Calculated results with some random noise added

formula & case & theory & 0/-1 charge-state transition energy above the VBM [eV] \\
\hline
silicon & extra, interstitial C atom beside Ga in place of one Si atom & approximate HSE06 & 0.82 \\